Machine-learning estimates for possibly hypothetical materials (not simulated directly)

Task: estimate the ML-r2SCAN result for the (11-20) surface of Zn2Ga2In2As4SeS (space group P3m1).
Answer: ionization energy 5.31 eV

Task: estimate the ML-r²SCAN+rVV10 with HSE06 band edges result for the Ba2SnO4(001) (I4/mmm)/ZnGeN2(100) (Pna2_1) heterojunction.
Answer: valence offset (film less substrate) -1.70 eV

Q: What does ML-r²SCAN with hybrid band edges give for the Ge–amorphous Tm0.7Sn0.3O1.65 interface (remark: a learned potential made the glass; this method failed a lab check; 4f levels left out)?
A: The electron barrier is 1.45 eV.

Task: estimate the ML-HSE06 result for a substitutional fluorine impurity at the oxygen site in Ca2Ga2O5 (space group Fmmm) (remark: further charges may be stable).
Answer: transition level above valence band (+1/0) 4.02 eV

Task: estimate the ML-r²SCAN on a learned potential's paths result for v_Y migration in Y2Ge2O7 (space group P2_1/c) (ion charge: 3, path: the easiest).
Answer: migration barrier 1.74 eV

Task: estimate the ML-r²SCAN+rVV10 with HSE06 band edges result for P-3m1 CaI2(0001) on Fm-3m SrS(100).
Answer: valence offset (film less substrate) -1.78 eV

Q: What does an ML model of a dielectric-dependent hybrid with spin–orbit coupling give for the β-Ga2O3/β-AlIn0.5Lu0.5O3 heterojunction on a (−201) β-Ga2O3 substrate (remark: this method failed a lab check)?
A: The electron barrier from the first layer into the second is 0.93 eV.

Q: What does ML-r2SCAN give for the Sr3Si2P4 (10-1) surface (space group P2_1/c)?
A: The ionization energy is 3.91 eV.

Q: What does ML-r²SCAN with HSE06 band edges give for the CoSn2/AlGaSb2(110) contact (remark: this method failed a lab check)?
A: The electron barrier is 0.48 eV.

Task: estimate the ML-r²SCAN+U result for BiCoF6 (space group P-1).
Answer: mean electron mass 21.5 m_e

Task: estimate the ML-r²SCAN+rVV10 result for Ba7Mn7AlGe7C (space group I4/mmm).
Answer: predicted band gap 0.00 eV

Q: What does ML-r²SCAN+U give for Cu2BiBSb4P2O16 (space group P2_1/m) (remark: without LO-TO splitting)?
A: The top optical phonon is 1239 cm-1.